# Predictions of a model fitted to DFT for possibly hypothetical materials (not calculations)

## trigonal CsLi₂TlCl₆ (space group P3̄)
ML-r2SCAN+rVV10 results
valence-band hole effective mass: 5.5 m₀

## cubic Tl₆CdI₂Br₆ (space group Fm3̄m)
ML-r2SCAN+rVV10 results
valence-band hole effective mass: 0.67 m₀

## tetragonal La₂YO₄Br (space group P4/mmm)
ML-DFT-r2SCAN results
valence-band hole effective mass: 1.88 m₀

## cubic Lu(BH₄)₃ (space group Fm3̄c)
ML-DFT-r2SCAN results
valence-band hole effective mass: 1.10 m₀

## triclinic HfMo₆S₈ (space group P1)
ML-DFT-r2SCAN results
valence-band hole effective mass: 2.09 m₀

## Ca2Pd3O8 (space group R-3m)
ML-DFT-r2SCAN results
valence-band hole effective mass: 3.21 m₀

## cubic KRbPt₂O₄ (space group Ia3̄)
ML-r2SCAN+rVV10 results
valence-band hole effective mass: 2.29 m₀

## orthorhombic LuAmO₃ (space group Pnma)
ML-DFT-r2SCAN results
valence-band hole effective mass: 5.6 m₀

## hexagonal NiCN₂ (space group P6₃/mmc)
ML-DFT-r2SCAN results
valence-band hole effective mass: 1.08 m₀

## triclinic FeV(PO₄)₂(OH)₂ (space group P1̄)
ML-r2SCAN+U results
valence-band hole effective mass: 4.7 m₀

## rhombohedral Y₇CdI₁₂ (space group R3̄)
ML-r2SCAN+rVV10 results
valence-band hole effective mass: 3.12 m₀

## orthorhombic Ba₂Sr₂Fe₆O₁₃ (space group Iba2)
ML-r2SCAN+U results
valence-band hole effective mass: 2.05 m₀

## Cs2SnBrCl5 (space group I4mm)
ML-r2SCAN+rVV10 results
valence-band hole effective mass: 1.98 m₀

## monoclinic Bi₂GeSe₅ (space group C2/c)
ML-DFT-r2SCAN results
valence-band hole effective mass: 1.03 m₀

## SrBi2S4 (space group Cmcm)
ML-r2SCAN+rVV10 results
valence-band hole effective mass: 0.70 m₀

## Ba3RaZr4Nb8O32 (space group P-3m1)
ML-DFT-r2SCAN results
valence-band hole effective mass: 4.1 m₀

## rhombohedral CsK₅Mg₃Zn₃F₁₈ (space group R32)
ML-r2SCAN+rVV10 results
valence-band hole effective mass: 7.1 m₀

## LaZr2F11 (space group Ibam)
ML-DFT-r2SCAN results
valence-band hole effective mass: 11.0 m₀

## tetragonal SiSnSeS₃ (space group P4₂/mmc)
ML-r2SCAN+rVV10 results
valence-band hole effective mass: 1.23 m₀

## tetragonal SnPO₄ (space group I4₁md)
ML-r2SCAN+U results
valence-band hole effective mass: 1.78 m₀

## orthorhombic K₂NaPuO₅ (space group Immm)
ML-DFT-r2SCAN results
valence-band hole effective mass: 4.3 m₀

## orthorhombic Dy₃NbO₇ (space group C222₁)
ML-DFT-r2SCAN results
valence-band hole effective mass: 1.94 m₀

## Ga3SbS3 (space group P2221), carriers: holes
ML-HSE06 with spin-orbit coupling where it matters, averaged at 300 K, over all directions results
HSE06 mean hole effective mass mh*: 0.62 m₀

## orthorhombic YVO₄ (space group Pmn2₁)
ML-r2SCAN+U results
valence-band hole effective mass: 3.9 m₀

## orthorhombic PbIr₄S₈ (space group Pnma), carriers: holes
ML-HSE06 with spin-orbit coupling where it matters, averaged at 300 K, over all directions results
HSE06 mean hole effective mass mh*: 1.09 m₀

## triclinic Al₆H₈CdI₂N₄ (space group P1̄)
ML-r2SCAN+rVV10 results
valence-band hole effective mass: 2.13 m₀

## orthorhombic MgSi₃TeSe₆ (space group Pmmm)
ML-r2SCAN+rVV10 results
valence-band hole effective mass: 1.29 m₀

## monoclinic HgC₄N₃H₅Cl₂ (space group P2₁/m)
ML-r2SCAN+rVV10 results
valence-band hole effective mass: 2.34 m₀

## triclinic K₈SnGe₃S₆O₃₀ (space group P1)
ML-r2SCAN+rVV10 results
valence-band hole effective mass: 29.6 m₀

## tetragonal CsRbIn₂Br₈ (space group I4̄)
ML-DFT-r2SCAN results
valence-band hole effective mass: 7.0 m₀

## orthorhombic Dy₂HfS₅ (space group Pnma)
ML-DFT-r2SCAN results
valence-band hole effective mass: 0.69 m₀

## NaCrIn7Ga7F48 (space group P21)
ML-r2SCAN+U+rVV10 results
valence-band hole effective mass: 26.5 m₀